ML-HSE06 hybrid DFT predicts that Si₀.₈Al₀.₁₃Ti₀.₀₇OxNy glass (N/(N+O) = 0.38) (remark: a learned potential made the glass) has an estimated electronic gap counting tail states of 3.26 eV.

ML-HSE06 hybrid DFT predicts that Si₀.₈₄La₀.₁₆OxNy glass (N/(N+O) = 0.07) (remark: a learned potential made the glass) has an estimated electronic gap counting tail states of 5.08 eV.

ML-HSE06 hybrid DFT gives Al₂O₃-Ta₂O₅-MgO-SiO₂ glass (29.5 mol% Al₂O₃, 25.6 mol% Ta₂O₅ and 7.8 mol% SiO₂, balance MgO) (remark: a learned potential made the glass) an estimated electronic gap counting tail states of 5.06 eV.

ML-r2SCAN meta-GGA predicts that Sc₂O₃-Al₂O₃-SiO₂ glass (30.5 mol% SiO₂ and 25.4 mol% Al₂O₃, balance Sc₂O₃) (remark: a learned potential made the glass) has an estimated electronic gap counting tail states of 4.21 eV.

ML-HSE06 hybrid DFT predicts that Si₀.₇₄Ti₀.₁₆Al₀.₁OxNy glass (N/(N+O) = 0.26) (remark: a learned potential made the glass) has an estimated electronic gap counting tail states of 3.21 eV.

ML-r2SCAN+D3 gives Te₅₉As₄₁ glass (remark: a learned potential made the glass) an estimated bandgap without tail states of 0.98 eV.

ML-HSE06 hybrid DFT gives Se₈₁Si₁₄Sb₅ glass (remark: a learned potential made the glass) an estimated bandgap without tail states of 2.27 eV.

ML-r2SCAN meta-GGA predicts that MgO-Al₂O₃-SiO₂-TiO₂ glass (33.5 mol% SiO₂, 19.8 mol% Al₂O₃ and 6 mol% TiO₂, balance MgO) (remark: a learned potential made the glass) has an estimated electronic gap counting tail states of 3.59 eV.

ML-HSE06 hybrid DFT predicts that TiO₂-Al₂O₃-SiO₂-Sc₂O₃ glass (19.2 mol% SiO₂, 11.4 mol% Al₂O₃ and 8.4 mol% Sc₂O₃, balance TiO₂) (remark: a learned potential made the glass) has an estimated electronic gap counting tail states of 4.24 eV.

ML-r2SCAN meta-GGA gives Y₂O₃-doped SiO₂ glass (7 mol% Y₂O₃) (remark: a learned potential made the glass) an estimated electronic gap counting tail states of 4.94 eV.

ML-r2SCAN+D3 predicts that amorphous As20Si8Sb16Te50Se6 (remark: a learned potential made the glass) has an estimated bandgap without tail states of 1.13 eV.

ML-r2SCAN+D3 predicts that amorphous Ge18Sb13Se69 (remark: a learned potential made the glass) has an estimated bandgap without tail states of 1.66 eV.

ML-HSE06 hybrid DFT gives amorphous Si82Al18 oxynitride with 21% N (remark: a learned potential made the glass) an estimated electronic gap counting tail states of 5.02 eV.

ML-r2SCAN+D3 gives amorphous Sb44Ga18S38 (remark: a learned potential made the glass) an estimated bandgap without tail states of 1.28 eV.

ML-r2SCAN meta-GGA gives Si₀.₄₆Y₀.₄₁Ta₀.₁₃OxNy glass (N/(N+O) = 0.14) (remark: a learned potential made the glass) an estimated electronic gap counting tail states of 3.50 eV.

ML-HSE06 hybrid DFT predicts that Al₂O₃-Y₂O₃-SiO₂-La₂O₃ glass (29.4 mol% Al₂O₃, 24.4 mol% Y₂O₃ and 14.3 mol% La₂O₃, balance SiO₂) (remark: a learned potential made the glass) has an estimated electronic gap counting tail states of 5.47 eV.

ML-HSE06 hybrid DFT gives Si₀.₅₅Sr₀.₃₆Ta₀.₀₉OxNy glass (N/(N+O) = 0.11) (remark: a learned potential made the glass) an estimated electronic gap counting tail states of 4.57 eV.

ML-r2SCAN+D3 gives Se₇₂As₁₅Te₁₀Si₃ glass (remark: a learned potential made the glass) an estimated bandgap without tail states of 1.46 eV.

ML-HSE06 hybrid DFT gives SiO₂-MgO-Al₂O₃ glass (39.5 mol% MgO and 16.3 mol% Al₂O₃, balance SiO₂) (remark: a learned potential made the glass) an estimated electronic gap counting tail states of 5.33 eV.

ML-HSE06 hybrid DFT gives Te₅₉As₂₈Ga₁₃ glass (remark: a learned potential made the glass) an estimated bandgap without tail states of 1.36 eV.

ML-r2SCAN meta-GGA gives MgO-Al₂O₃-SiO₂-TiO₂ glass (27.9 mol% SiO₂, 16.3 mol% Al₂O₃ and 8.1 mol% TiO₂, balance MgO) (remark: a learned potential made the glass) an estimated electronic gap counting tail states of 3.54 eV.

ML-r2SCAN+D3 predicts that amorphous Ge9Ga6Si68Te17 (remark: a learned potential made the glass) has an estimated bandgap without tail states of 1.47 eV.

ML-HSE06 hybrid DFT predicts that SiO₂-MgO-Sc₂O₃ glass (36 mol% MgO and 12.4 mol% Sc₂O₃, balance SiO₂) (remark: a learned potential made the glass) has an estimated electronic gap counting tail states of 5.55 eV.

ML-HSE06 hybrid DFT predicts that Se₄₁Ga₂₃Te₂₂Sb₁₄ glass (remark: a learned potential made the glass) has an estimated bandgap without tail states of 1.85 eV.